{"compound": "Ba3In2O6(001) (I4/mmm) on Si(110) (Fd-3m), coincidence cell 4", "method": "ML-r2SCAN+rVV10 with HSE06 band edges", "band offset VBM(Ba3In2O6) − VBM(Si) [eV]": -1.60}
{"compound": "Dy2O3(110) (Ia-3) on RbAu(110) (Pm-3m)", "method": "ML-r2SCAN+rVV10 with HSE06 band edges", "remark": "4f levels left out", "band offset VBM(Dy2O3) − VBM(RbAu) [eV]": -2.82}
{"compound": "La2Si2O7(001) (P21/c) on ZnO(10-10) (P63mc)", "method": "ML-r2SCAN+rVV10 with HSE06 band edges", "band offset VBM(La2Si2O7) − VBM(ZnO) [eV]": -0.88}
{"compound": "RbF(100) (Fm-3m) on SnSe2(0001) (P-3m1)", "method": "ML-r2SCAN+rVV10 with HSE06 band edges", "band offset VBM(RbF) − VBM(SnSe2) [eV]": -1.23}
{"compound": "MgTiO3(10-14) (R-3) on AlSb(110) (F-43m)", "method": "ML-r2SCAN+rVV10 with HSE06 band edges", "band offset VBM(MgTiO3) − VBM(AlSb) [eV]": -4.12}
{"compound": "ZnO(10-10) (P63mc) on BaTiO3(210) (P4mm)", "method": "ML-r2SCAN+rVV10 with HSE06 band edges", "band offset VBM(ZnO) − VBM(BaTiO3) [eV]": -0.11}
{"compound": "Ba3GeO(010) (Pnma) on LuNbO4(010) (C2/c)", "method": "ML-r2SCAN+rVV10 with HSE06 band edges", "band offset VBM(Ba3GeO) − VBM(LuNbO4) [eV]": 4.67}
{"compound": "CdP2(100) (Pna21) on ZnSnF6(01-12) (R-3)", "method": "ML-r2SCAN+rVV10 with HSE06 band edges", "band offset VBM(CdP2) − VBM(ZnSnF6) [eV]": 5.39}
{"compound": "I41/amd TaBO4(110) on Pmna PdP2O6(010)", "method": "ML-r2SCAN+rVV10 with HSE06 band edges", "band offset VBM(TaBO4) − VBM(PdP2O6) [eV]": -0.23}
{"compound": "CaGeN2(001) (I-42d) on ZnTe(110) (F-43m)", "method": "ML-r2SCAN+rVV10 with HSE06 band edges", "band offset VBM(CaGeN2) − VBM(ZnTe) [eV]": -0.91}
{"compound": "ZnO(10-10) (P63mc) on Ca2Sn(101) (Pnma)", "method": "ML-r2SCAN+rVV10 with HSE06 band edges", "band offset VBM(ZnO) − VBM(Ca2Sn) [eV]": -2.83}
{"compound": "Ba3In2O6(001) (I4/mmm) on BaTiO3(11-20) (R3m)", "method": "ML-r2SCAN+rVV10 with HSE06 band edges", "band offset VBM(Ba3In2O6) − VBM(BaTiO3) [eV]": 1.22}
{"compound": "GeO2(100) (P42/mnm) on Ba3In2O6(001) (I4/mmm)", "method": "ML-r2SCAN+rVV10 with HSE06 band edges", "band offset VBM(GeO2) − VBM(Ba3In2O6) [eV]": -2.41}
{"compound": "Cu2CdSnTe4(101) (I-42m) on Sr2NI(10-14) (R-3m)", "method": "ML-r2SCAN+rVV10 with HSE06 band edges", "band offset VBM(Cu2CdSnTe4) − VBM(Sr2NI) [eV]": 0.49}
{"compound": "FeF2(110) (P42/mnm) on BaTiO3(11-20) (R3m)", "method": "ML-r2SCAN+rVV10 with HSE06 band edges", "band offset VBM(FeF2) − VBM(BaTiO3) [eV]": 1.66}
{"compound": "CdF2(110) (Fm-3m) on Cu3NbS4(110) (P-43m)", "method": "ML-r2SCAN+rVV10 with HSE06 band edges", "band offset VBM(CdF2) − VBM(Cu3NbS4) [eV]": -3.73}
{"compound": "Cu2CdGeSe4(001) (I-42m) on BaSnO3(100) (Pm-3m), coincidence cell 3", "method": "ML-r2SCAN+rVV10 with HSE06 band edges", "band offset VBM(Cu2CdGeSe4) − VBM(BaSnO3) [eV]": 1.35}
{"compound": "Bi2GeTe4(0001) (R-3m) on BaTiO3(100) (Amm2)", "method": "ML-r2SCAN+rVV10 with HSE06 band edges", "band offset VBM(Bi2GeTe4) − VBM(BaTiO3) [eV]": 1.97}
{"compound": "MoTe2(0001) (P63/mmc) on CaAl4O7(100) (C2/c)", "method": "ML-r2SCAN+rVV10 with HSE06 band edges", "band offset VBM(MoTe2) − VBM(CaAl4O7) [eV]": 1.94}
{"compound": "GeTe(11-20) (R3m) on InAs(110) (F-43m), coincidence cell 2", "method": "ML-r2SCAN+rVV10 with HSE06 band edges", "band offset VBM(GeTe) − VBM(InAs) [eV]": 0.60}
{"compound": "Ba2PbO4(001) (I4/mmm) on GeTe(100) (Fm-3m)", "method": "ML-r2SCAN+rVV10 with HSE06 band edges", "band offset VBM(Ba2PbO4) − VBM(GeTe) [eV]": -2.76}
{"compound": "I-4 ZnGa2S4(100) on Pmc21 ScAlN2(110) [wurtzite (10-10)]", "method": "ML-r2SCAN+rVV10 with HSE06 band edges", "band offset VBM(ZnGa2S4) − VBM(ScAlN2) [eV]": -1.08}
{"compound": "Tl2BeF4(100) (Pnma) on AlP(111)A (F-43m)", "method": "ML-r2SCAN+rVV10 with HSE06 band edges", "band offset VBM(Tl2BeF4) − VBM(AlP) [eV]": -2.47}
{"compound": "NaYS2(0001) (R-3m) on RbLaS2(0001) (R-3m), coincidence cell 3", "method": "ML-r2SCAN+rVV10 with HSE06 band edges", "band offset VBM(NaYS2) − VBM(RbLaS2) [eV]": 0.19}
{"compound": "P4/nmm BiOBr(001) on R-3m KNdTe2(0001), fit 2", "method": "ML-r2SCAN+rVV10 with HSE06 band edges", "remark": "4f levels left out", "band offset VBM(BiOBr) − VBM(KNdTe2) [eV]": -3.59}
{"compound": "P-3m1 HfS2(0001) on Cm ScAl3N4(010) [wurtzite (11-20)]", "method": "ML-r2SCAN+rVV10 with HSE06 band edges", "band offset VBM(HfS2) − VBM(ScAl3N4) [eV]": -0.42}
{"compound": "ZnF2(110) (P42/mnm) on Ca2SnO4(010) (Pbam)", "method": "ML-r2SCAN+rVV10 with HSE06 band edges", "band offset VBM(ZnF2) − VBM(Ca2SnO4) [eV]": -1.41}
{"compound": "Ca2PI(10-14) (R-3m) on SiC(110) (F-43m)", "method": "ML-r2SCAN+rVV10 with HSE06 band edges", "band offset VBM(Ca2PI) − VBM(SiC) [eV]": 0.46}
{"compound": "Na2O(111) (Fm-3m) on CsICl2(12-32) (R-3m)", "method": "ML-r2SCAN+rVV10 with HSE06 band edges", "band offset VBM(Na2O) − VBM(CsICl2) [eV]": 1.74}
{"compound": "Pnma SrCaGe(001) on P63/mmc MoTe2(0001)", "method": "ML-r2SCAN+rVV10 with HSE06 band edges", "band offset VBM(SrCaGe) − VBM(MoTe2) [eV]": 0.86}
{"compound": "ZnPtF6(01-12) (R-3) on Cu2CdGeSe4(001) (I-42m)", "method": "ML-r2SCAN+rVV10 with HSE06 band edges", "band offset VBM(ZnPtF6) − VBM(Cu2CdGeSe4) [eV]": -3.35}
{"compound": "TlCl(100) (Pm-3m) on Al2O3(0001) (R-3c)", "method": "ML-r2SCAN+rVV10 with HSE06 band edges", "band offset VBM(TlCl) − VBM(Al2O3) [eV]": 1.61}